Compound	Space group	Method	E_form [eV/atom]
Fr2LiGdBr6	Fm-3m	ML-r2SCAN+rVV10	-2.08